Estimated by a model fitted to DFT

Q: What does ML-predicted HSE06 give for a single S atom replacing C directly beside S occupying one C site in 3C-SiC?
A: The binding energy in the neutral charge state is -0.88 eV.

Task: estimate the ML-predicted HSE06 result for the Ag_Ga-In_Ga pair in β-Ga2O3.
Answer: binding energy associated with Ag_Ga(+1) + In_Ga(0) + h⁺ → Ag_Ga–In_Ga(+2) -0.07 eV